Learned estimates of DFT results for possibly hypothetical materials (not simulated directly).

VIr3 on diamond(001) by ML-r2SCAN meta-GGA => specific interfacial energy 4.4 J/m2
LaIr2/silicon(110) Schottky contact, with Ca segregation by ML-r2SCAN meta-GGA => specific interfacial energy -0.5 J/m2
ScZn/silicon(001) Schottky contact by ML-r2SCAN meta-GGA => specific interfacial energy -0.1 J/m2
Sc5Sn3/aluminum nitride (000-1) Schottky contact by ML-r2SCAN meta-GGA => specific interfacial energy 1.5 J/m2
NiGa/aluminum arsenide (110) Schottky contact by ML-r2SCAN meta-GGA => specific interfacial energy 1.1 J/m2
Yb3Si5/aluminum nitride (10-10) Schottky contact by ML-r2SCAN meta-GGA => specific interfacial energy 1.9 J/m2
tungsten carbide/gallium arsenide (001) Schottky contact by ML-r2SCAN meta-GGA => specific interfacial energy 2.7 J/m2
nickel germanide/N-terminated diamond(110) Schottky contact by ML-r2SCAN meta-GGA => specific interfacial energy 5.1 J/m2
EuSi2 on Si(110), with segregated W by ML-r2SCAN meta-GGA => specific interfacial energy 1.2 J/m2
nitinol/SiGe(001) Schottky contact by ML-r2SCAN meta-GGA => specific interfacial energy 0.0 J/m2
magnesium diboride/F-terminated diamond(001) Schottky contact by ML-r2SCAN meta-GGA => specific interfacial energy -2.8 J/m2
ErAu2/H-terminated diamond(111) Schottky contact by ML-r2SCAN meta-GGA => specific interfacial energy -0.1 J/m2
Zr5Si3/gallium nitride (000-1) Schottky contact by ML-r2SCAN meta-GGA => specific interfacial energy 0.4 J/m2
YZn3/aluminum phosphide (110) Schottky contact by ML-r2SCAN meta-GGA => specific interfacial energy 0.3 J/m2
NbS on In2AsP(110) by ML-r2SCAN meta-GGA => specific interfacial energy 0.3 J/m2
trivanadium silicide/aluminum nitride (000-1) Schottky contact by ML-r2SCAN meta-GGA => specific interfacial energy 2.5 J/m2
TiIr3/diamond(110) Schottky contact by ML-r2SCAN meta-GGA => specific interfacial energy 4.1 J/m2
YRh2 on GaN(10-10) by ML-r2SCAN meta-GGA => specific interfacial energy 0.9 J/m2
HfNi2Ga/AlGaN2(0001) Schottky contact by ML-r2SCAN meta-GGA => specific interfacial energy 0.9 J/m2
trivanadium silicide/4H-SiC(0001) Schottky contact by ML-r2SCAN meta-GGA => specific interfacial energy 2.0 J/m2
Rh2Sn/O-terminated diamond(001) Schottky contact by ML-r2SCAN meta-GGA => specific interfacial energy -0.8 J/m2
ScIn3/cadmium selenide (000-1) Schottky contact by ML-r2SCAN meta-GGA => specific interfacial energy -0.5 J/m2
ScCu/Ga2AsSb(001) Schottky contact by ML-r2SCAN meta-GGA => specific interfacial energy -0.9 J/m2
tin/indium phosphide (001) Schottky contact by ML-r2SCAN meta-GGA => specific interfacial energy 0.4 J/m2
NbIr/silicon(001) Schottky contact by ML-r2SCAN meta-GGA => specific interfacial energy 0.2 J/m2
YAu on AlSb(001) by ML-r2SCAN meta-GGA => specific interfacial energy 0.0 J/m2
NbPd3 on CdTe(001) by ML-r2SCAN meta-GGA => specific interfacial energy 0.7 J/m2
titanium diantimonide/InAlP2(001) Schottky contact by ML-r2SCAN meta-GGA => specific interfacial energy 0.7 J/m2
PdSn4 on GaN(000-1) by ML-r2SCAN meta-GGA => specific interfacial energy 1.3 J/m2
Hf3Rh5/InGaP2(001) Schottky contact by ML-r2SCAN meta-GGA => specific interfacial energy 0.5 J/m2
iridium monosilicide/cadmium selenide (000-1) Schottky contact by ML-r2SCAN meta-GGA => specific interfacial energy 1.5 J/m2
Mo2C on AlGaAs2(110) by ML-r2SCAN meta-GGA => specific interfacial energy 1.7 J/m2